Mn₂VBiO₆ (space group P2₁/c) was studied in ML-r2SCAN+U, where its fractional change in magnetic moment per fractional change in volume equals 0.09.
Ba₄Cr₂WMoO₁₂ (space group R3̄m) was studied in ML-r2SCAN+U, where its fractional change in magnetic moment per fractional change in volume equals 0.35.
Within ML-r2SCAN, NiPd₃Zn₄ (space group I4/mmm) is found to have a fractional change in magnetic moment per fractional change in volume of 3.76.
Fe₄W₂O₉ (space group Immm) was studied in ML-r2SCAN+U, where its fractional change in magnetic moment per fractional change in volume equals 0.14.
Within ML-r2SCAN+U+rVV10, Fe(TeH₃)₂Se₂O₄ (space group C2/c) is found to have a fractional change in magnetic moment per fractional change in volume of 0.00.
Within ML-r2SCAN, HfGaFeIrRh₈ (space group P2₁/m) is found to have a fractional change in magnetic moment per fractional change in volume of 0.67.
Mn₂AgZn₉ (space group P4/mmm) was studied in ML-r2SCAN, where its fractional change in magnetic moment per fractional change in volume equals 0.72.
Within ML-r2SCAN, MnCrRhSi (space group F4̄3m) is found to have a fractional change in magnetic moment per fractional change in volume of 1.08.
Within ML-r2SCAN, Ba₂LiIrO₆ (space group Fm3̄m) is found to have a fractional change in magnetic moment per fractional change in volume of 0.00.
Within ML-r2SCAN, W₅CrFe₄ (space group P4/mmm) is found to have a fractional change in magnetic moment per fractional change in volume of 1.84.
Ti2Fe3P (space group P63/mmc) was studied in ML-r2SCAN, where its fractional change in magnetic moment per fractional change in volume equals 1.63.
Within ML-r2SCAN, Ti2VPt (space group P4/mmm) is found to have a fractional change in magnetic moment per fractional change in volume of 5.31.
Within ML-r2SCAN+U, RbFe₂Mo₂O₁₀H₃ (space group C2/m) is found to have a fractional change in magnetic moment per fractional change in volume of 0.01.
Within ML-r2SCAN, NbZn₂Cd₂FeN₂ (space group C2/m) is found to have a fractional change in magnetic moment per fractional change in volume of 0.87.
TiCuP4Pb2Se6S6 (space group C2) was studied in ML-r2SCAN+rVV10, where its fractional change in magnetic moment per fractional change in volume equals 0.25.
Ti₃V₂₄Fe₉W (space group I4̄m2) was studied in ML-r2SCAN, where its fractional change in magnetic moment per fractional change in volume equals 5.22.
Ti₆Mn₅Ge₄O₂₅ (space group Cmce) was studied in ML-r2SCAN, where its fractional change in magnetic moment per fractional change in volume equals 0.13.
MoMn₂GeC (space group Cc) was studied in ML-r2SCAN, where its fractional change in magnetic moment per fractional change in volume equals 1.36.
Gd₂W₃O₁₂ (space group P4̄2₁m) was studied in ML-r2SCAN, where its fractional change in magnetic moment per fractional change in volume equals -0.01.
Ba₃EuZnRh₂ (space group Cmmm) was studied in ML-r2SCAN, where its fractional change in magnetic moment per fractional change in volume equals -0.03.
EuOCl (space group P4/nmm) was studied in ML-r2SCAN+rVV10, where its fractional change in magnetic moment per fractional change in volume equals 0.09.
Within ML-r2SCAN+U, La₂Mn₄O₁₁ (space group P1̄) is found to have a fractional change in magnetic moment per fractional change in volume of 0.38.
Within ML-r2SCAN, Nb₂CrSi (space group Ama2) is found to have a fractional change in magnetic moment per fractional change in volume of 6.82.
Within ML-r2SCAN, CdV₄Se₈ (space group C2/m) is found to have a fractional change in magnetic moment per fractional change in volume of 0.32.